Estimated by a model fitted to DFT

surrogate r2SCAN+rVV10 predicts that cubic Rh(100)/orthorhombic TcP3(100) (remark: this method failed a lab check: work of separation) has a work of separation of 4.3 J/m².